Output of a DFT surrogate.

ML-HSE06+SOC gives the Hg0.375Cd0.5Mg0.125S0.1875Se0.25Te0.5625–InGaSb (In content 75%) heterointerface grown on GaSb(001) (remark: this method failed a lab check) a conduction-band offset (In0.75Ga0.25Sb minus Hg0.375Cd0.5Mg0.125S0.1875Se0.25Te0.5625) of 0.35 eV.